Estimates for ideal, clean interfaces

compound; functional; remark; W_sep [J m-2]
BiNbO₄(110)/ZnV₂O₆(001) interface; ML-estimated r2SCAN+rVV10; -; 1.11
NiMnSb(111)/LaMg₃(100) interface; ML-estimated r2SCAN+rVV10; -; 2.33
YRh₂(100)/HfO₂(010) (Pbca) interface; ML-estimated r2SCAN+rVV10; this method failed a lab check: work of separation; 2.31
Ni₂Si(101)/ScAl₃(110) interface; ML-estimated r2SCAN+rVV10; -; 3.44
TbAs(100)/Ag₂ZnSnS₄(001) interface; ML-estimated r2SCAN+rVV10; this method failed a lab check: work of separation; 0.8
HoRh(100)/tetragonal MoO₂(100) interface; ML-estimated r2SCAN+rVV10; -; 3.05
Cmc21 Si2N2O(100) on Fm-3m K2Se(110); ML-estimated r2SCAN+rVV10; -; 1.31
cubic TaN(100)/Fe₂B(001) interface; ML-estimated r2SCAN+rVV10; -; 3.12
tugarinovite-structured MoO₂(010) with a RuAl(110) overlayer; ML-estimated r2SCAN+rVV10; this method has passed no lab check, and failed one on pairs that react; 2.58
ZnGa₂O₄(100)/PrSF(001) interface; ML-estimated r2SCAN+rVV10; -; 1.74
Pr(0001)/MoSe₂(0001) interface; ML-estimated r2SCAN+rVV10; this method failed a lab check: work of separation; 1.28
AuSn(0001)/WC(112̄0) interface; ML-estimated r2SCAN+rVV10; -; 2.81
Ta(100)/LuN(100) interface; ML-estimated r2SCAN+rVV10; this method failed a lab check: work of separation; 4.08
R-3m PtCoO2(01-12) on Fm-3m Au(110); ML-estimated r2SCAN+rVV10; -; 1.72
SrNbO₃(100)/AlInP₂(112) [zincblende (110)] interface; ML-estimated r2SCAN+rVV10; this method failed a lab check: work of separation; 1.73
Nb₃S₄(101̄0)/Ge(111) interface; ML-estimated r2SCAN+rVV10; this method failed a lab check: work of separation; 1.48
Cu(110)/BaMoO₄(101) interface; ML-estimated r2SCAN+rVV10; this method failed a lab check: work of separation; 0.81
HfB₂(112̄0)/Pb(100) interface; ML-estimated r2SCAN+rVV10; -; 2.03
Yb(111)/Ta₃B₂(100) interface; ML-estimated r2SCAN+rVV10; -; 2.45
P6222 NbGe2(0001) on P42/mnm SnO2(101); ML-estimated r2SCAN+rVV10; this method failed a lab check: work of separation; 2.18
Cr₃C₂(001)/BaZnOS(010) interface; ML-estimated r2SCAN+rVV10; this method failed a lab check: work of separation; 1.35
rutile-structured OsO₂(101) with a Pd(111) overlayer; ML-estimated r2SCAN+rVV10; this method has passed no lab check, and failed one on pairs that react; 2.22
PmPo(100)/Ru₇B₃(101̄0) interface; ML-estimated r2SCAN+rVV10; -; 2.82
ZrB₂(101̄1)/tetragonal GeO₂(110) interface; ML-estimated r2SCAN+rVV10; this method failed a lab check: work of separation; 1.71